# Neural-network predictions for known or invented materials

We ran ML-DFT-r2SCAN on the (111) facet of FrO10Sr2Ta3 (P4/mmm, tetragonal) and found that its valence band maximum below the vacuum level is 5.47 eV.
We ran ML-DFT-r2SCAN on Be4FeIn3 (P-6m2, hexagonal) and found that its shear modulus of elasticity is 38.7 GPa.